Values estimated by a neural network

Within ML-r²SCAN+rVV10, NiAl(110) on CoO-ended PtCoO2(01−11) (delafossite structure) (remark: this method failed a lab check) is found to have a work of separation W_sep of 2.68 J/m^2. Within ML-r²SCAN+rVV10, melt-quenched amorphous Te25.2Bi7Al2.8O65 (remark: a learned potential made the glass) is found to have a Young's modulus of elasticity of 44.1 GPa. Within ML-r²SCAN+rVV10, melt-quenched amorphous germanium-antimony-selenium-sulfur (3 at.% Ge, 27 at.% Sb, 15 at.% Se and 55 at.% S) (remark: a learned potential made the glass) is found to have a dens. of 3.88 g cm⁻³. Within ML-r2SCAN meta-GGA, Ba3Co6Ni2Sr in P4mm, #99 is found to have a bare plasma frequency ω_pl of 2.22 eV.